Estimated by a model fitted to DFT

Within surrogate r2SCAN+rVV10, an Ama2 Sr₂SnS₄(010)/Fm3̄m Rb₂Te(110) stack is found to have an ideal work of separation (W_sep) of 0.56 J m⁻².
Within surrogate r2SCAN+rVV10, a Fm3̄m Al(110)/F4̄3m TiPtGe(110) stack (remark: this method failed a lab check: work of separation) is found to have an ideal work of separation (W_sep) of 2.55 J m⁻².
the LaOBr(001)/Ca(001) interface was studied in surrogate r2SCAN+rVV10 (remark: this method failed a lab check: a work of adhesion's change between two substrates), where its separation work equals 0.43 J m⁻².
Within surrogate r2SCAN+rVV10, Cmcm CrB(021) on Pm-3m PrB6(111) is found to have an ideal work of separation (W_sep) of 3.98 J m⁻².